Surrogate-model predictions

Q: What does ML-predicted HSE give for the copper-copper pair (Cu_Si–Cu_i) in α-quartz SiO2 (space group P3221, trigonal)?
A: The complex binding energy for E_F = E_v + E_g/2 (isolated defects minus complex) is 3.52 eV.

Task: estimate the ML-predicted HSE result for the indium-niobium pair (In_Ga–Nb_Ga) in zinc-blende GaP (space group F-43m, cubic).
Answer: complex binding energy for n-type limit, E_F = E_c (isolated defects minus complex) 0.06 eV

Q: What does ML-predicted HSE give for the gallium-indium pair (Ga_B–In_B) in h-BN?
A: The complex binding energy for Ga_B⁻ + In_B⁻ → (Ga_B–In_B)²⁻ (isolated defects minus complex) is 0.51 eV.

Task: estimate the estimated HSE result for the iron-nitrogen pair (Fe_Ge–N_i) in α-quartz GeO2.
Answer: complex binding energy for n-type limit, E_F = E_c (isolated defects minus complex) -0.69 eV

Task: estimate the ML-HSE result for the indium-chromium pair (In_Ga–Cr_i) in wurtzite GaN.
Answer: complex binding energy for n-type limit, E_F = E_c (isolated defects minus complex) 0.13 eV

Task: estimate the surrogate HSE result for Fe on Al's site next to Ge on Al's site in α-Al2O3 (space group R-3c).
Answer: complex binding energy for neutral pair from neutral constituents (isolated defects minus complex) 2.32 eV

Task: estimate the ML-predicted HSE result for C on O's site next to Sn on Zr's site in monoclinic ZrO2 (space group P21/c).
Answer: complex binding energy for C_O⁶⁺ + Sn_Zr⁰ → (C_O–Sn_Zr)⁶⁺ (isolated defects minus complex) 0.07 eV

Task: estimate the ML-HSE result for Sc on In's site next to interstitial H in bixbyite In2O3 (space group Ia-3).
Answer: complex binding energy for neutral pair from neutral constituents (isolated defects minus complex) 0.17 eV

Q: What does ML-HSE give for the lithium-vacancy pair (Li_Ca–v_F) in cubic CaF2?
A: The complex binding energy for neutral pair from neutral constituents (isolated defects minus complex) is 7.17 eV.

Q: What does estimated HSE give for the copper-copper pair (Cu_i–Cu_i) in diamond cubic Si (space group Fd-3m, cubic)?
A: The complex binding energy for Cu_i⁺ + Cu_i⁺ → (Cu_i–Cu_i)²⁺ (isolated defects minus complex) is -0.21 eV.

Q: What does ML-HSE give for the indium-vacancy pair (In_Al–v_N) in wurtzite AlN?
A: The complex binding energy for n-type limit, E_F = E_c (isolated defects minus complex) is 1.68 eV.

Task: estimate the ML-predicted HSE result for C on O's site next to Cd on Hf's site in monoclinic HfO2 (space group P21/c).
Answer: complex binding energy for C_O⁻ + Cd_Hf²⁻ → (C_O–Cd_Hf)³⁻ (isolated defects minus complex) -0.19 eV

Task: estimate the ML-predicted HSE result for the scandium-oxygen pair (Sc_Si–O_i) in 4H-SiC (space group P63mc, hexagonal).
Answer: complex binding energy for neutral pair from neutral constituents (isolated defects minus complex) 1.33 eV

Q: What does surrogate HSE give for the beryllium-nitrogen pair (Be_Sn–N_i) in alpha-SnO?
A: The complex binding energy for n-type limit, E_F = E_c (isolated defects minus complex) is 0.93 eV.

Q: What does ML-HSE give for Sn on C's site next to interstitial Cl in C (space group Fd-3m)?
A: The complex binding energy for p-type limit, E_F = E_v (isolated defects minus complex) is 0.47 eV.

Task: estimate the ML-HSE result for the carbon-selenium pair (C_N–Se_N) in beta-Si3N4.
Answer: complex binding energy for n-type limit, E_F = E_c (isolated defects minus complex) -0.24 eV

Task: estimate the ML-predicted HSE result for the germanium-titanium pair (Ge_Sn–Ti_Sn) in tetragonal rutile SnO2.
Answer: complex binding energy for Ge_Sn⁰ + Ti_Sn⁺ → (Ge_Sn–Ti_Sn)⁺ (isolated defects minus complex) 0.22 eV

Q: What does ML-estimated HSE give for the indium-scandium pair (In_Hf–Sc_Hf) in hafnon (HfSiO4)?
A: The complex binding energy for In_Hf⁻ + Sc_Hf⁰ → (In_Hf–Sc_Hf)⁻ (isolated defects minus complex) is 0.11 eV.

Task: estimate the ML-predicted HSE result for the tin-oxygen pair (Sn_W–O_i) in 2H-WSe2.
Answer: complex binding energy for neutral pair from neutral constituents (isolated defects minus complex) 0.14 eV

Q: What does estimated HSE give for the germanium-indium pair (Ge_In–In_Ga) in InGaZnO4 (space group P2/m, monoclinic) (long-range-ordered alloy)?
A: The complex binding energy for Ge_In⁺ + In_Ga⁰ → (Ge_In–In_Ga)⁺ (isolated defects minus complex) is 0.07 eV.

Task: estimate the estimated HSE result for the sodium-sulfur pair (Na_Ga–S_O) in β-Ga2O3 (space group C2/m, monoclinic).
Answer: complex binding energy for Na_Ga²⁻ + S_O⁰ → (Na_Ga–S_O)²⁻ (isolated defects minus complex) 0.13 eV

Task: estimate the ML-estimated HSE result for the platinum-tellurium pair (Pt_Ge–Te_Ge) in diamond-cubic Ge (space group Fd-3m, cubic).
Answer: complex binding energy for neutral pair from neutral constituents (isolated defects minus complex) 1.85 eV

Q: What does ML-HSE give for the sodium-phosphorus pair (Na_Mo–P_S) in molybdenite (MoS2) (space group P63/mmc, hexagonal)?
A: The complex binding energy for Na_Mo⁻ + P_S⁻ + h⁺ → (Na_Mo–P_S)⁻ (isolated defects minus complex) is 0.98 eV.

Task: estimate the ML-estimated HSE result for Sn on Ge's site next to a vacancy of Ge in zinc-blende SiGe (space group F-43m) (an ordered alloy).
Answer: complex binding energy for n-type limit, E_F = E_c (isolated defects minus complex) 0.47 eV